Estimates for ideal, clean interfaces

P21/m PbTi3O7(100) on Fm-3m PbSe(110) | ML-estimated r²SCAN+rVV10 | interface separation energy 0.58 J/m^2
titanium silicon carbide (0001)/YIr₂(111) interface | ML-estimated r²SCAN+rVV10 | interface separation energy 4.75 J/m^2
Pnma TiB(210) on P4/mcc NbTe4(111) | ML-estimated r²SCAN+rVV10 | interface separation energy 2.08 J/m^2
Fm-3m SnTe(111) on F-43m ZnS(111)B | ML-estimated r²SCAN+rVV10 | interface separation energy 0.61 J/m^2
copper(110)/hafnium dodecaboride (110) interface | ML-estimated r²SCAN+rVV10 | interface separation energy 3.99 J/m^2
germanium monosulfide (100)/sodium iodide (100) interface | ML-estimated r²SCAN+rVV10 | interface separation energy 0.26 J/m^2
tungsten diboride (0001)/ditellurium pentoxide (100) interface | ML-estimated r²SCAN+rVV10 (remark: this method failed a lab check: work of separation) | interface separation energy 4.02 J/m^2
platinum(001) bonded to magnesium tungstate (010) | ML-estimated r²SCAN+rVV10 (remark: this method failed a lab check: a work of adhesion's change between two substrates) | work of interfacial separation per unit area 0.76 J/m^2
P-6m2 NbN(10-10) on P42/mnm MnO2(100) | ML-estimated r²SCAN+rVV10 (remark: this method failed a lab check: work of separation) | interface separation energy 1.61 J/m^2
molybdenum(110)/Ir₄Si₅(100) interface | ML-estimated r²SCAN+rVV10 | interface separation energy 3.66 J/m^2
tetragonal molybdenum dioxide (101)/gallium phosphate (101̄0) interface | ML-estimated r²SCAN+rVV10 (remark: this method failed a lab check: work of separation) | interface separation energy 1.27 J/m^2
tetragonal molybdenum dioxide (100)/yttrium tantalate (001) interface | ML-estimated r²SCAN+rVV10 (remark: this method failed a lab check: work of separation) | interface separation energy 1.58 J/m^2
barium selenide (100)/thallium fluoride (100) interface | ML-estimated r²SCAN+rVV10 | interface separation energy 0.32 J/m^2
lithium selenide (110)/yttrium dititanate (110) interface | ML-estimated r²SCAN+rVV10 | interface separation energy 0.63 J/m^2
P-421c Pd4Se(001) on I4/mmm SrO2(001) | ML-estimated r²SCAN+rVV10 (remark: this method failed a lab check: work of separation) | interface separation energy 1.11 J/m^2
strontium metasilicate (111̄)/lead sesquioxide (102̄) interface | ML-estimated r²SCAN+rVV10 | interface separation energy 0.73 J/m^2
actinium dihydride (111)/vanadium pentoxide (001) interface | ML-estimated r²SCAN+rVV10 (remark: this method failed a lab check: work of separation) | interface separation energy 3.96 J/m^2
tantalum nitride (101̄0) (P6̄m2)/CaGa₄O₇(100) interface | ML-estimated r²SCAN+rVV10 (remark: this method failed a lab check: work of separation) | interface separation energy 1.67 J/m^2
gold(100)/Gd₃BiO₃(201̄) interface | ML-estimated r²SCAN+rVV10 (remark: this method failed a lab check: work of separation) | interface separation energy 2.18 J/m^2
hexagonal gallium nitride (0001)A/rubidium sulfide (111) interface | ML-estimated r²SCAN+rVV10 | interface separation energy 0.54 J/m^2
SrPd₂(100)/ErMg(110) interface | ML-estimated r²SCAN+rVV10 | interface separation energy 2.67 J/m^2
Cmcm CrB(021) on Immm Li2PdO2(011) | ML-estimated r²SCAN+rVV10 (remark: this method failed a lab check: work of separation) | interface separation energy 2.71 J/m^2
NdCd(110)/SrPd₅(0001) interface | ML-estimated r²SCAN+rVV10 | interface separation energy 3.63 J/m^2
diyttrium carbide (0001)/zinc metasilicate (110) interface | ML-estimated r²SCAN+rVV10 (remark: this method failed a lab check: work of separation) | interface separation energy 2.71 J/m^2
hafnium dodecaboride (110)/Ba₃SnO(110) interface | ML-estimated r²SCAN+rVV10 | interface separation energy 2.07 J/m^2
cobalt aluminide (110) bonded to iridium oxide (100) | ML-estimated r²SCAN+rVV10 (remark: this method has passed no lab check, and failed one on pairs that react) | work of interfacial separation per unit area 3.65 J/m^2
samarium(0001)/HfPdSn(100) interface | ML-estimated r²SCAN+rVV10 (remark: this method failed a lab check: work of separation) | interface separation energy 2.56 J/m^2
Fm-3m DyH2(111) on Fm-3m Al(111) | ML-estimated r²SCAN+rVV10 | interface separation energy 1.52 J/m^2
zirconium dodecaboride (111)/hafnium diboride (0001) interface | ML-estimated r²SCAN+rVV10 | interface separation energy 8.43 J/m^2
dysprosium dihydride (111)/Hf₂Te(001) interface | ML-estimated r²SCAN+rVV10 | interface separation energy 1.27 J/m^2
indium nitride (112̄0)/rhombohedral germanium telluride (112̄0) interface | ML-estimated r²SCAN+rVV10 | interface separation energy 0.99 J/m^2
Pnma PtGe(001) on Pm-3m LaPd3(100) | ML-estimated r²SCAN+rVV10 | interface separation energy 3.1 J/m^2